Surrogate-model predictions

ML-HSE06 predicts that As_int with charge +3 in C (Fd-3m) (diamond-cubic) has a migration barrier of 4.24 eV.

surrogate r2SCAN gives diffusing Si interstitials, q = 0 in wurtzite ZnO a migration enthalpy of 0.94 eV.

estimated HSE06 predicts that Nb occupying one Si site and the Cr_i defect on neighbouring sites in alpha-quartz SiO2 has a complex binding energy with E_F at the conduction band's bottom of 0.78 eV.

ML-HSE06 gives the nearest-neighbour pair of substitutional Ag on the In site and one Ge atom in place of a host In atom in bixbyite In2O3 (remark: shallow levels aren't counted) a 0/-1 charge-state transition energy above the VBM of 1.17 eV.

ML-HSE06 gives substitutional Fe on the C sublattice next to Sc at a Si site in 4H-SiC (remark: shallow levels aren't counted) a position of the 0/-1 level above the VBM of 2.02 eV.

estimated HSE06 predicts that a single I atom replacing O paired with the Zn-on-Y substitution at nearest-neighbour distance in bixbyite Y2O3 (remark: shallow levels aren't counted) has a (+1/0) level measured from the valence band maximum of 1.15 eV.

surrogate HSE06 predicts that one Na atom in place of a host Sn atom paired with one Zn atom in place of a host Sn atom at nearest-neighbour distance in romarchite (SnO) has a binding energy (positive if they attract) (Fermi level at mid-gap) of 0.16 eV.

estimated HSE06 gives Ag on Si's site next to interstitial C in silicon (remark: shallow levels aren't counted) a location of ε(+1/0) above the valence band edge of 0.27 eV.

ML-predicted HSE06 predicts that As substituting for Mg paired with a B_Mg substitution in rock-salt MgO (remark: shallow levels aren't counted) has a +4/+3 level, VBM-referenced of 1.79 eV.

surrogate HSE06 predicts that Nb occupying one Hf site with In at a site normally held by Hf as its nearest neighbour in monoclinic HfO2 (P21/c) (remark: shallow levels aren't counted) has a -1/-2 level relative to the VBM of 4.74 eV.

estimated HSE06 predicts that the Al_Si-F_Ge pair in SiGe, ordered as zinc blende (the real alloy is random) has a complex binding energy for total charge +2 of 1.88 eV.

ML-estimated r2SCAN predicts that Ti migration by the vacancy mechanism in ZnTe (F-43m) (zinc-blende, on Zn's site, paired with a vacancy of Zn, charge 0) has an energy barrier for diffusion (excluding formation) of 1.4 eV.